Predictions of a model fitted to DFT for possibly hypothetical materials.

crystal & space group & case & functional & remark & result \\
\hline
PaIO6 & R-3 & vacancy on the I sublattice, defect formation energy minimized over growth conditions & ML-r2SCAN with HSE06 band edges & further charges may be stable & defect formation enthalpy with the Fermi energy at midgap 7.28 eV \\
Bi10Te9O6 & P2_1 & vacancy on the Te sublattice, defect formation energy minimized over growth conditions & ML-r2SCAN+rVV10 with HSE06 band edges & further charges may be stable & defect formation enthalpy with the Fermi energy at midgap 0.61 eV \\
KDySe2 & R-3m & Cd on Se's site & an ML model of the study of a defect (r2SCAN, against HSE06's band edges, with one trapped carrier's self-interaction removed) & further charges may be stable & formation energy of the defect with the Fermi level at mid-gap, under growth conditions that favour it 1.87 eV \\
Rb3In4HgAs7Se10 & Cm & vacancy on the In sublattice, defect formation energy minimized over growth conditions & ML-r2SCAN with HSE06 band edges & further charges may be stable & defect formation enthalpy with the Fermi energy at midgap 1.50 eV \\
Ba2Nb2O7 & Cmc2_1 & Te at the O position, defect formation energy minimized over growth conditions & ML-r2SCAN with HSE06 band edges & further charges may be stable & defect formation enthalpy with the Fermi energy at midgap 1.54 eV \\
Ba2V2O7 & P-1 & Mo on V's site & an ML model of the study of a defect (r2SCAN, against HSE06's band edges) & further charges may be stable & formation energy of the defect with the Fermi level at mid-gap, under growth conditions that favour it -0.70 eV \\
zinc tin phosphide (ZnSnP2) & I-42d & Ga at the Sn position, defect formation energy minimized over growth conditions & ML-r2SCAN with HSE06 band edges & further charges may be stable & defect formation enthalpy with the Fermi energy at midgap -0.03 eV \\
In3AlAs4 & P-43m & Br interstitial & an ML model of the study of a defect (r2SCAN, against HSE06's band edges, with one trapped carrier's self-interaction removed) & further charges may be stable & formation energy of the defect with the Fermi level at mid-gap, under growth conditions that favour it 2.90 eV \\